Machine-learning estimates, not calculations

An iron–nickel defect pair (Feᵢ–Ni_Al) in alpha-Al₂O₃ [R3̄c, no. 167] was studied in ML-predicted HSE, where its binding energy Eb (positive if bound) for n-type limit, EF = Ec equals 1.12 eV.